Read every value below as a machine-learned estimate of what the stated method would give, not as a calculation or measurement. Some random noise has been added.

Note that the surrogate r2SCAN+rVV10 relaxed adhesion energy (work per area to split the interface, minimized over which surface keeps the impurity) for the Ag(001)/Ti-terminated Ti2SC(0001) (211 MAX structure) boundary decorated with nitrogen at 10.7 atoms per nm² (remark: this method has passed no lab check, and failed one on pairs that react) is about 1.4 J/m2.
With surrogate r²SCAN, the work of separation (relaxed separated slabs minus the joined interface, per unit area, with the impurity on its preferred side) for B-terminated MoB2(0001) (rhombohedral MoB2 structure) covered first with an amount of hydrogen equivalent to 1.33 ML and then with Na(110) (remark: not checked against measurements) is 0.95 J/m2.
Method: surrogate r²SCAN; property: work of separation; structure: Pd(001) on RuO2(101) (rutile structure) with 11.7 atoms of chlorine per square nanometre trapped beneath the film (remark: not checked against measurements); value: about 0.8 J/m2.
Next is an overlayer of Bi(0001) on WO3(-101) (monoclinic tungsten trioxide structure) with 6.2e14 atoms/cm² of chlorine at the buried interface (remark: not checked against measurements), where surrogate r²SCAN puts the work of separation after relaxation at about 0.3 J/m2.
This section concerns the Na(110)/TaB(111) (CrB structure) interface with hydrogen at 11.5 atoms per nm² (remark: not checked against measurements), whose separation energy per unit area (after relaxation, impurity kept on the side that minimizes the energy) in surrogate r²SCAN is about 1.23 J/m2.
Entry for CuPd(110) on Hf-terminated SrHfO3(101) (orthorhombic perovskite structure) with fluorine at 6.0 atoms per nm² between them (remark: this method failed a lab check: a work of adhesion's change between two substrates): surrogate r2SCAN+rVV10 separation energy per unit area (after relaxation, impurity kept on the side that minimizes the energy) = 1.35 J/m2.
For the work of separation of Pd(111) on ZnO(10-10) (wurtzite structure) with manganese at a dose of 1.4e15 cm^-2 trapped beneath the film (remark: this method failed a lab check: a work of adhesion's change between two substrates), surrogate r2SCAN+rVV10 yields about 2.8 J/m2.
For Co(0001) deposited over 2.5e14 atoms/cm² of sulfur on Ta-terminated TaN(10-11) (tungsten carbide structure) (remark: not checked against measurements), the work of separation expected from surrogate r²SCAN is 3.4 J/m2.
For HfSi2(111) (C49 structure) coated with Al(001), with nitrogen at an areal density of 3.9 nm^-2 at the boundary (remark: not checked against measurements), the work of adhesion (energy per area to part the interface into relaxed surfaces, leaving the impurity where the energy is lower) expected from surrogate r²SCAN is about 1.4 J/m2.
Modelling TiSi(210) (FeB structure) coated with Sn(100), with chlorine at a dose of 5.5e14 cm^-2 at the boundary (remark: this method has passed no lab check, and failed one on pairs that react) with surrogate r2SCAN+rVV10, one finds that the work of separation is 0.4 J/m2.
With surrogate r2SCAN+rVV10, the relaxed separation energy per unit area for Ru(0001) on HfO2(111) (baddeleyite structure) with 8.2 atoms/nm² of carbon where the two meet (remark: this method failed a lab check: a work of adhesion's change between two substrates) is 1.6 J/m2.
